{"compound": "tetragonal Nb2SF5", "space_group": "I4/mmm", "method": "ML-r²SCAN", "estimated band gap E_g [eV]": 0.00}
{"compound": "monoclinic magnesium aluminum tin phosphide MgAl2SnP4", "space_group": "Pc", "system": "Te substitutional on P (Te_P)", "method": "ML-DD-RSH-CAM", "remark": "further charges may be stable", "transition level ε(+/0) measured from the VBM [eV]": 2.15}
{"compound": "TlHf3Cd8O24", "space_group": "P1", "method": "ML-HSE", "estimated band gap E_g [eV]": 1.83}
{"compound": "PdRh2Zn3", "space_group": "P-3m1", "method": "ML-r²SCAN", "electrical resistivity at 300 K [micro-ohm cm]": 4.38}
{"compound": "monolayer MoTe2 on 1T-TaS2", "method": "ML-r2SCAN+rVV10", "W_ad (unrelaxed) [J/m^2]": 0.34}
{"compound": "triclinic SrHo2FeNiO6", "space_group": "P1", "method": "ML-r²SCAN", "shear modulus [GPa]": 60}
{"compound": "monoclinic nickel selenide NiSe4", "space_group": "P2_1/c", "method": "ML-r2SCAN+rVV10", "ΔE_f [eV/atom]": -0.10}
{"compound": "junction between GaAs1−xSbx (x = 0.9375) and AlxGa1−xSb (x = 0.1875), (001) orientation, at the in-plane lattice constant of In0.875Ga0.125As", "method": "ML-HSE06 with spin–orbit coupling", "remark": "this method failed a lab check", "barrier height for holes going from GaAs0.0625Sb0.9375 to Al0.1875Ga0.8125Sb [eV]": 0.03}
{"compound": "a-(B2O3)0.65(P2O5)0.28(La2O3)0.07", "method": "ML-r2SCAN with HSE06's shift", "remark": "a learned potential made the glass; this method failed a lab check", "estimated Tauc bandgap E_g [eV]": 7.04}
{"compound": "amorphous Ba25Te75", "method": "ML-r2SCAN with HSE06's shift", "remark": "a learned potential made the glass; this method failed a lab check", "estimated Tauc bandgap E_g [eV]": 1.26}
{"compound": "(110)-oriented orthorhombic manganese platinum selenide Mn3Pt2Se8 surface", "space_group": "Pbam", "method": "ML-r²SCAN", "E_vac − E_F [eV]": 5.38}
{"compound": "monoclinic Cs9Rb3Mg8ZnCu3F36", "space_group": "C2/m", "method": "ML-HSE", "estimated band gap E_g [eV]": 4.57}
{"compound": "a-Ga0.86Zr0.14O0.87N0.47", "method": "ML-r2SCAN+rVV10", "remark": "a learned potential made the glass", "formation energy per atom (E_form) [eV/atom]": -1.69}
{"compound": "orthorhombic Li8Nb15C12O5", "space_group": "Cmmm", "method": "ML-r²SCAN", "electrical resistivity at 300 K [micro-ohm cm]": 50}
{"compound": "hexagonal In2Ga3O6N", "space_group": "P6_3mc", "method": "ML-r²SCAN", "shear modulus [GPa]": 82}
{"compound": "tetragonal Sc2MgNi2 intermetallic", "space_group": "P4/mbm", "system": "(110) face", "method": "ML-r²SCAN", "E_vac − E_F [eV]": 3.51}
{"compound": "a-Bi34Ge24Se42 (at.%)", "method": "ML-r²SCAN", "remark": "a learned potential made the glass", "low-frequency dielectric constant": 26.6}
{"compound": "InAs/In0.3125Ga0.6875As0.5625P0.4375 on InP(001)", "method": "ML-HSE06 with spin–orbit coupling", "remark": "this method failed a lab check", "barrier height for holes going from InAs to In0.3125Ga0.6875As0.5625P0.4375 [eV]": 0.17}
{"compound": "(10-10)-oriented hexagonal Mn6SiO8 surface", "space_group": "P6_3mc", "method": "ML-r²SCAN", "surface formation energy [J/m^2]": 1.01}
{"compound": "tetragonal scandium hafnium gallium carbide Sc2HfGaC", "space_group": "P4/mmm", "method": "ML-r²SCAN", "bulk elastic modulus [GPa]": 125}
{"compound": "PbTi0.25Ge0.75O3/NaTa0.25Sb0.75O3 on K0.5Ag0.5Ta0.25Sb0.75O3(001)", "method": "an ML model of a dielectric-dependent hybrid with spin–orbit coupling", "remark": "this method failed a lab check", "barrier height for electrons going from PbTi0.25Ge0.75O3 to NaTa0.25Sb0.75O3 [eV]": -0.15}
{"compound": "tetragonal VMo4Ir5 intermetallic", "space_group": "P4/mmm", "method": "ML-r²SCAN", "ħω_p [eV]": 6.98}
{"compound": "rhombohedral InSe(0001)/CaZn2As2(10-11) interface", "method": "ML-r2SCAN+rVV10", "remark": "this method failed a lab check", "interface separation energy [J/m^2]": 0.33}
{"compound": "tetragonal Cu2AlBO4", "space_group": "I-4", "method": "ML-r²SCAN", "estimated band gap E_g [eV]": 0.67}